# Values estimated by a neural network for possibly hypothetical materials (not calculations)

We ran ML-r2SCAN meta-GGA on HfVO2 in P4/mmm and found that its shear wave velocity is 3.46 km/s. When Pd2Ir4Ni3Sr3 in P3m1 is calculated with ML-r2SCAN meta-GGA, the shear wave velocity is 2.18 km/s. We ran ML-r2SCAN meta-GGA on La2Hf9Th6GaSi3Rh4 in Cmmm and found that its shear wave velocity is 2.01 km/s. When Mo4ZnSr3O16 in P4_2/nnm is calculated with ML-r²SCAN+U, the shear wave velocity is 2.38 km/s.